Within ML-r2SCAN+rVV10 with HSE06 band edges, the Mg3Sb2(0001)/ZrS2(0001) heterojunction is found to have a ΔE_v (Mg3Sb2 relative to ZrS2) of 1.54 eV.
Within ML-r2SCAN+U, with HSE06's ε∞, Sm2Ti2O5S2 (I4/mmm, no. 139) is found to have an ε(0) of 40.0.